Estimated by a model fitted to DFT

Within ML-predicted r2SCAN+rVV10, a Pna2₁ ZnGeN₂(010)/I4₁/amd BaCu₂O₂(100) junction is found to have a work of separation (WoS) of 1.8 J/m^2.